# Estimates from a network trained on simulations

Crystal, Space group, Case, Method, Remark, Result
a-Sc0.91Ta0.09O1.59, -, -, ML-r²SCAN, a learned potential made the glass, static relative permittivity 21
NiPd3P2, Ibam, -, ML-r²SCAN, -, ρ(300 K) 39 uOhm cm
yttrium oxytelluride, P-3m1, "O antisite on the Te site (O_Te), growth conditions giving the lowest defect formation energy", ML-r2SCAN with HSE06 band edges, further charges may be stable, E_form (EF at midgap) 0.9 eV
"amorphous HfO2/crystalline Si3MoC4 interface, with 4.5 interfacial O atoms per nm²", -, -, ML-r²SCAN, a learned potential made the glass, unrelaxed work of adhesion 3.4 J/m^2